ML estimates for real and hypothetical materials (not calculations).

* RuW₂Mn₂ [I4/mmm, #139]: ML-r²SCAN ε_2 at 1.25 eV excluding the intraband (Drude) term 42
* AuNiCa₂ [Amm2, #38]: ML-r²SCAN elastic tensor component C66 30 GPa